Machine-learning estimates, not calculations

Compound, Symmetry, Case, Functional, Remark, Result
wurtzite AlN, P6_3mc, defect pair of substitutional hafnium on the aluminum site and substitutional molybdenum on the aluminum site, ML-estimated HSE06, -, "binding energy E_b ((Hf_Al–Mo_Al) (q = -1) from Hf_Al (q = 0) + Mo_Al (q = -1), energy cost of separating the pair) 1.34 eV"
zinc-blende TeZn, F-43m, "W_i migration, 1+ charge state", ML-predicted r2SCAN, -, migration barrier 1.09 eV
C, Fd-3m, Ge on C's site next to interstitial Mn, surrogate HSE06, shallow levels aren't counted, trap level E_t − E_v (0/1+) 3.91 eV
4H-CSi, -, defect pair of substitutional aluminum on the carbon site and interstitial fluorine, ML-predicted HSE06, -, "binding energy E_b ((Al_C–F_i) (q = -1) from Al_C (q = 0) + F_i (q = -1), energy cost of separating the pair) 0.99 eV"
h-BN, P6_3/mmc, defect pair of substitutional germanium on the boron site and substitutional phosphorus on the boron site, estimated HSE06, shallow levels aren't counted, trap level E_t − E_v (1-/0) 3.89 eV
wurtzite OZn, P6_3mc, "Cr_i migration, 2+ charge state", ML-predicted r2SCAN, -, migration barrier 0.86 eV
zinc-blende CdTe, F-43m, "Bi_i migration, 1+ charge state", ML-estimated r2SCAN, -, migration barrier 0.78 eV
monoclinic HfO2, P21/c, "Sr on Hf's site next to interstitial vanadium (V, which isn't a vacancy)", estimated HSE06, -, "binding energy E_b ((Sr_Hf–vanadium_i) (q = +3) from Sr_Hf (q = 0) + vanadium_i (q = +3), energy cost of separating the pair) 0.41 eV"
theta-Al2O3, C2/m, As on O's site next to interstitial Cr, ML-estimated HSE06, -, "binding energy E_b (neutral defects, energy cost of separating the pair) 2.92 eV"
monoclinic O2Zr, -, defect pair of substitutional tellurium on the oxygen site and interstitial beryllium, surrogate HSE06, shallow levels aren't counted, trap level E_t − E_v (6+/8+) 0.42 eV
Si-I, -, defect pair of substitutional germanium and interstitial manganese, ML-HSE06, -, "binding energy E_b ((Ge_Si–Mn_i) (q = +2) from Ge_Si (q = 0) + Mn_i (q = +2), energy cost of separating the pair) -0.01 eV"
quartz-type GeO2, -, defect pair of substitutional manganese on the germanium site and a missing oxygen atom, estimated HSE06, shallow levels aren't counted, trap level E_t − E_v (0/1+) 3.19 eV
c-In2O3, -, defect pair of substitutional magnesium on the indium site and interstitial chromium, ML-HSE06, -, "binding energy E_b ((Mg_In–Cr_i) (q = +2) from Mg_In (q = -1) + Cr_i (q = +3), energy cost of separating the pair) 1.88 eV"
cuprite Cu2O, -, defect pair of substitutional cadmium on the copper site and substitutional sulfur on the oxygen site, ML-estimated HSE06, -, "binding energy E_b (neutral defects, energy cost of separating the pair) 0.08 eV"
ordered Hf0.5Zr0.5O2, Pc, "defect pair of substitutional arsenic on the zirconium site and substitutional fluorine on the oxygen site, alloy in an ordered configuration", ML-predicted HSE06, shallow levels aren't counted, trap level E_t − E_v (4-/2-) 5.18 eV
GaP, F-43m, "B migration by the interstitial mechanism, zinc-blende, charge +3", ML-predicted HSE06, -, migration barrier 1.28 eV
zinc-blende SZn, F-43m, "V_Zn-mediated Sn_Zn diffusion, 2- charge state", ML-estimated HSE06, -, migration barrier 1.58 eV
rutile (O2Ti), -, defect pair of substitutional sodium on the titanium site and substitutional yttrium on the titanium site, estimated HSE06, shallow levels aren't counted, trap level E_t − E_v (2-/1-) 0.6 eV
wurtzite BeO, P6_3mc, "V_Be-mediated Ga_Be diffusion, 1- charge state", estimated HSE06, -, migration barrier 2.02 eV
sinoite (N2OSi2), -, defect pair of substitutional phosphorus on the nitrogen site and interstitial sodium, estimated HSE06, shallow levels aren't counted, trap level E_t − E_v (1-/1+) 4.95 eV
cubic BAs, F-43m, Mo on B's site next to Zr on B's site, ML-predicted HSE06, shallow levels aren't counted, trap depth E_c − E_t (2+/3+) 1.76 eV
ZB AsGa, -, defect pair of substitutional oxygen on the arsenic site and substitutional antimony on the gallium site, ML-HSE06, -, "binding energy E_b (E_F at the CBM, energy cost of separating the pair) 1.66 eV"
A-type La2O3, -, defect pair of substitutional hafnium on the lanthanum site and substitutional tungsten on the lanthanum site, ML-estimated HSE06, -, "binding energy E_b ((Hf_La–W_La) (q = -4) from Hf_La (q = -1) + W_La (q = -3), energy cost of separating the pair) 0.56 eV"
rhombohedral AlLaO3, R-3c, "Ca_i migration, 2+ charge state", surrogate r2SCAN, -, migration barrier 1.61 eV